Surrogate-model predictions

## polar orthorhombic HfO2, C on Hf moving with a neighbouring V_Hf carrying total charge -4
ML-predicted r2SCAN results
rate-limiting migration barrier: 3.1 eV